InCd2AgS4 (No. 121), F_S; ML-hybrid DFT (HSE06) (remark: further charges may be stable); charge-state transition level (0/1+) referenced to the VBM 1.72 eV
Fm-3m niobium nitride (100)/I4/mcm thallium monoselenide (110) contact; ML-r2SCAN+rVV10 with HSE06 band edges (remark: this method failed a lab check); n-type Schottky barrier 0.03 eV
non-crystalline (SnO2)0.67(ZrO2)0.33; ML-r2SCAN+rVV10 (remark: a learned potential made the glass); mass density 6.17 g/cc
KH2CSN4 (No. 216); ML-r2SCAN+rVV10; mh 4.8 mₑ
P-6m2 molybdenum phosphide (10-11)/Fm-3m strontium fluoride (111) contact; ML-r2SCAN+rVV10 with HSE06 band edges (remark: this method failed a lab check); n-type Schottky barrier 2.95 eV
Mg5ZnS6 (P31m); ML-r2SCAN, without spin-orbit coupling, over all directions; electron band mass 0.28 mₑ
PtCrLa (No. 129); ML-PBEsol with spin–orbit coupling; bulk resistivity at room temperature 91 μΩ·cm
SnCa2Br6 (No. 59); ML-hybrid DFT (HSE06); predicted band-gap energy 3.75 eV